Learned estimates of DFT results for known or invented materials.

When the K-Au-Bi compound K5AuBi2 in R-3m, rhombohedral is calculated with ML-r2SCAN+rVV10, the basal-plane hole effective mass is 2.10 m0.